Estimated by a model fitted to DFT

We ran ML-predicted HSE06 on substitutional Be on the Ga sublattice paired with interstitial Ni in cubic GaP and found that its binding energy for all-neutral constituents is 1.27 eV.